| Formula | Symmetry | Case | Theory | Remark | Result |
|---|---|---|---|---|---|
| amorphous Si0.48In0.36Ti0.16O1.82 | - | - | ML-r2SCAN+rVV10 | a learned potential made the glass | formation energy per atom (E_form) -2.62 eV atom⁻¹ |
| ML hafnium diselenide in contact with gold(100) | - | - | ML-r2SCAN+rVV10 with HSE06 band edges | this method failed a lab check | n-type barrier height 0.27 eV |
| cubic B6Ca3Ni20 | Fm-3m | Ca and Ni on each other's sites, charge: 0 | ML-r2SCAN | - | formation energy of a close antisite pair 2.59 eV |
| In0.8125Ga0.1875P/zinc telluride interface, strained to InAs (001) | - | - | ML-HSE06 + SOC | this method failed a lab check | band offset CBM(ZnTe) − CBM(In0.8125Ga0.1875P) 1.11 eV |
| monoclinic O3RhSc | C2/m | - | ML-r2SCAN | - | bulk elastic modulus 182 GPa |
| monoclinic As2BaNi2O8 | P21/c | Ba-site La (LaBa), in the growth regime where the defect forms most readily | ML-r2SCAN with HSE06 band edges | further charges may be stable | defect formation enthalpy with the Fermi energy at midgap 0.45 eV |
| tetragonal Ag5SiW | P4/mmm | - | ML-r2SCAN | - | formation energy per atom 0.25 eV atom⁻¹ |
| interface between aluminum(001) and barium sulfate (001) | - | - | ML-r2SCAN+rVV10 | this method failed a lab check | interface separation energy 0.36 J m-2 |